Surrogate-model predictions

crystal	theory	remark	result
TiAl(001)/WB(112) interface	surrogate r2SCAN+rVV10	-	work of interfacial separation 5.27 J m-2
P42/mnm V8N(100) on P63/mmc BaAgSb(11-20)	surrogate r2SCAN+rVV10	this method failed a lab check: work of separation	work of interfacial separation 2.34 J m-2
MgPd(111)/Co2MnGa(110) interface	surrogate r2SCAN+rVV10	-	work of interfacial separation 2.98 J m-2
I4/mcm Mo5Ge3(100) on Pm-3m LaSn3(100)	surrogate r2SCAN+rVV10	-	work of interfacial separation 2.17 J m-2
NiSb2(110)/Ti3AlC2(0001) interface	surrogate r2SCAN+rVV10	-	work of interfacial separation 3.69 J m-2
ThTe(110)/InGaP2(100) [zincblende (110)] interface	surrogate r2SCAN+rVV10	this method failed a lab check: work of separation	work of interfacial separation 1.67 J m-2
ScSb(100)/Ni(111) interface	surrogate r2SCAN+rVV10	-	work of interfacial separation 2.72 J m-2
Pm-3m NdCd(100) on F-43m GaAs(100)	surrogate r2SCAN+rVV10	this method failed a lab check: work of separation	work of interfacial separation 3.04 J m-2
Ce(001) bonded to Sr2TiO4(001)	surrogate r2SCAN+rVV10	this method failed a lab check: a work of adhesion's change between two substrates	work of separation (WoS) 1.48 J m-2
Ga(010) bonded to rock salt-structured TaN(001)	surrogate r2SCAN+rVV10	this method has passed no lab check, and failed one on pairs that react	work of separation (WoS) 1.83 J m-2
LaCuO2(11-20)/Ba3P4(100) interface	surrogate r2SCAN+rVV10	-	work of interfacial separation 0.78 J m-2
Nb6C5(021)/BiOCl(001) interface	surrogate r2SCAN+rVV10	this method failed a lab check: work of separation	work of interfacial separation 0.91 J m-2
Pd(100)/YOF(0001) interface	surrogate r2SCAN+rVV10	this method failed a lab check: work of separation	work of interfacial separation 0.54 J m-2
NbP(001)/Hf2Si(101) interface	surrogate r2SCAN+rVV10	-	work of interfacial separation 4.32 J m-2
ZrSi(111)/tetragonal PbTiO3(210) interface	surrogate r2SCAN+rVV10	this method failed a lab check: work of separation	work of interfacial separation 1.64 J m-2
tetragonal BaTiO3(100)/CoAl2O4(100) interface	surrogate r2SCAN+rVV10	-	work of interfacial separation 2.39 J m-2